# Approximate values from a learned model for known or invented materials (not first-principles results)

Task: estimate the ML-r²SCAN+rVV10 result for SrLa$_5$W$_2$O$_{12}$Cl$_5$ in #2.
Answer: predicted band gap 3.61 eV

Q: What does ML-r²SCAN+rVV10 with HSE06 band edges give for 1L-GeSe/Pt(110) (remark: this method failed a lab check)?
A: The electron barrier is 0.90 eV.

Task: estimate the ML-r²SCAN+rVV10 with HSE06 band edges result for the Ru self-interstitial ($\mathrm{Ru_{i}}$) in RuPS$_3$ in #12 (remark: further charges may be stable).
Answer: transition level above valence band (+1/0) 0.80 eV

Q: What does ML-r²SCAN+rVV10 give for La3ZnSn2 in Pnma?
A: The shear modulus is 30.1 GPa.

Task: estimate the ML-r²SCAN with HSE06 band edges result for MoNi3 on O-terminated diamond(111) (remark: this method failed a lab check).
Answer: electron barrier 3.60 eV

Task: estimate the ML-r²SCAN+rVV10 with HSE06 band edges result for PrSF(001) (P4/nmm) with a Mo(110) (Im-3m) overlayer (remark: this method failed a lab check; 4f levels left out).
Answer: electron barrier -0.19 eV

Q: What does ML-r²SCAN+rVV10 with HSE06 band edges give for Rh(001) on LaInO$_3$(001)?
A: The electron barrier is 1.77 eV.

Q: What does ML-r2SCAN give for Ag at infinite dilution in Ga in #141?
A: The heat of solution from its element is 0.37 eV.

Q: What does ML-r²SCAN+rVV10 with HSE06 band edges give for Sn on As's site in BiSi2As3 in C2/m (remark: further charges may be stable)?
A: The transition level above valence band (0/-1) is 0.10 eV.

Q: What does ML-r²SCAN+rVV10 give for a CaO$_2$(001) (I4/mmm)/KHgF$_3$(100) (Pm-3m) junction (remark: this method failed a lab check)?
A: The work of separation is 0.82 J/m².

Q: What does ML-PBEsol give for GaCa$_2$N$_3$ in #38?
A: The bulk modulus is 96 GPa.

Task: estimate the ML-HSE06 with spin–orbit coupling result for InP/In$_{0.1875}$Al$_{0.8125}$Sb, (001) orientation, at the in-plane lattice constant of In$_{0.625}$Al$_{0.375}$As (remark: this method failed a lab check).
Answer: hole barrier from the first layer into the second -0.96 eV

Q: What does ML-r2SCAN give for Ni$_3$Ta$_7$O$_{20}$(001) in #35?
A: The surface energy is 1.17 J/m².

Task: estimate the ML-DD-RSH-CAM result for Ge on Y's site in Y3ScO6 in Ia-3 (remark: further charges may be stable).
Answer: transition level above valence band (0/-1) 4.91 eV

Q: What does ML-HSE06 give for the (110) surface of Ca2Ti4S9F2 in C2/m (from the bulk band edges)?
A: The ionization energy is 6.53 eV.

Q: What does ML-r2SCAN give for Ra$_7$Ge(BO$_3$)$_6$ in #148?
A: The formation energy is -2.82 eV per atom.

Task: estimate the ML-r²SCAN+rVV10 result for Al$_{19}$In$_{15.4}$Ga$_{3.2}$Si$_2$O$_{60.4}$ glass (remark: a learned potential made the glass).
Answer: density 4.84 g/cm³

Task: estimate the ML-r2SCAN result for LaFe$_2$P$_2$ in #156.
Answer: phonon-limited resistivity at 300 K 83 μΩ cm

Task: estimate the ML-r²SCAN+rVV10 result for MnSe$_2$O$_7$(001) in #139.
Answer: surface energy 0.29 J/m²

Task: estimate the ML-r²SCAN+rVV10 result for CH$_4$LiN$_3$ in #14 (remark: without LO-TO splitting).
Answer: highest zone-center phonon 3575 cm⁻¹

Q: What does ML-r²SCAN+rVV10 give for AgInP$_2$Se$_6$ in bilayer form (remark: this method failed a lab check)?
A: The work of separation is 0.266 J/m².

Task: estimate the ML-r²SCAN+rVV10 result for K6ZnTe8Pb3Au in P-1.
Answer: predicted band gap 0.30 eV

Task: estimate the ML-HSE06 with spin–orbit coupling result for Zn$_{0.9375}$Cd$_{0.0625}$Te/Zn$_{0.0625}$Cd$_{0.9375}$Se, (001) orientation, at the in-plane lattice constant of ZnTe (remark: this method failed a lab check).
Answer: hole barrier from the first layer into the second 0.79 eV

Q: What does ML-r2SCAN give for crystalline HfTaC$_2$/HfSiO$_4$ (remark: a learned potential made the glass)?
A: The unrelaxed work of separation is 1.32 J/m².

Q: What does ML-r2SCAN give for PdBi$_3$ in #84?
A: The shear modulus is 12.2 GPa.

Task: estimate the ML-r2SCAN result for a neutral S vacancy in SiNb3S6 in P63/mcm (S-rich).
Answer: formation energy 3.25 eV

Task: estimate the ML-r2SCAN result for Ag3In on SiGe(001).
Answer: interface energy 0.75 J/m²

Task: estimate the ML-r²SCAN+rVV10 result for HgGaAsCl$_2$(331) in #70.
Answer: ionization energy 6.38 eV

Q: What does ML-r2SCAN give for the (10-1) surface of SrCaMgSeO6 in Pc?
A: The surface energy is 1.32 J/m².

Task: estimate the ML-r²SCAN+rVV10 with HSE06 band edges result for CuZn(110) on diamond-structured C(001).
Answer: electron barrier 4.53 eV

Task: estimate the ML-r2SCAN result for amorphous SiO2/HfO2 with an oxide layer of 75% Sc and 25% Pr (remark: a learned potential made the glass; this method failed a lab check; the HfO2 is largely crystalline).
Answer: threshold shift -0.268 V

Task: estimate the ML-r2SCAN result for Sr$_3$Ca$_2$BiO$_6$(011) in #70.
Answer: surface energy 0.59 J/m²